Machine-learning estimates (not calculations):

| Crystal | Theory | Density ρ [g/cc] |
|---|---|---|
| melt-quenched amorphous Al6Sb10Te10Se74 (at.%) | an ML model of a learned potential | 4.58 |
| melt-quenched amorphous SiO2–Y2O3–La2O3 (65.8 mol% SiO2, 18.1 mol% Y2O3, 16.1 mol% La2O3) | an ML model of a learned potential | 4.23 |
| amorphous Sb52Al48 oxide | an ML model of a learned potential | 4.01 |
| amorphous Se48La45Ti7 oxynitride with 33% N | an ML model of a learned potential | 5.15 |
| melt-quenched amorphous Ga2O3–Al2O3–Sc2O3 (49 mol% Ga2O3, 44 mol% Al2O3, 7 mol% Sc2O3) | an ML model of a learned potential | 3.72 |
| melt-quenched amorphous SiO2–MgO–TiO2 (74 mol% SiO2, 18 mol% MgO, 8 mol% TiO2) | an ML model of a learned potential | 2.35 |
| amorphous As65Al24Ti11 oxynitride with 27% N | an ML model of a learned potential | 3.86 |
| amorphous Si63Ta37 oxide | an ML model of a learned potential | 3.95 |
| amorphous As54Sb13Se33 | an ML model of a learned potential | 4.68 |
| melt-quenched amorphous Si0.6Al0.4O1.67N0.09 | an ML model of a learned potential | 2.46 |
| melt-quenched amorphous La2O3–Al2O3–SiO2 (49.6 mol% La2O3, 21.4 mol% Al2O3, 29.1 mol% SiO2) | an ML model of a learned potential | 5.00 |
| amorphous Si72Sr28 oxynitride with 38% N | an ML model of a learned potential | 3.24 |
| melt-quenched amorphous SiO2–Ta2O5–MgO (66.3 mol% SiO2, 20.5 mol% Ta2O5, 13.3 mol% MgO) | an ML model of a learned potential | 4.07 |
| melt-quenched amorphous TeO2–Ta2O5 (88.3 mol% TeO2, 11.7 mol% Ta2O5) | an ML model of a learned potential | 5.10 |
| amorphous As76Ti24 oxide | an ML model of a learned potential | 3.68 |
| amorphous Si71Sc18Mg11 oxide | an ML model of a learned potential | 2.48 |